ML-r2SCAN+U and HSE06 predicts that Sn₂FeWO₆ (P1, no. 1) has a static k value of 35.
ML-r2SCAN+U and HSE06 gives SrCo2(PO4)2 (R-3) a static k value of 12.
ML-r2SCAN predicts that Nb₄Ga₂Fe₄BiSb (Cc, no. 9) has a static k value of 44.
ML-r2SCAN gives NaMoTe₂ (P-1, no. 2) a static k value of 18.
ML-r2SCAN and r2SCAN+rVV10 gives CuB₁₁S₁₂O₅₄ (P1, no. 1) a static k value of 5.9.
ML-r2SCAN+U and HSE06 predicts that SrMnSi₂O₆ (C2/c, no. 15) has a static k value of 9.
ML-r2SCAN gives PrNdF₆ (P321, no. 150) a static k value of 12.
ML-r2SCAN+U and HSE06 predicts that K2In3Fe3F17 (Pmn21) has a static k value of 8.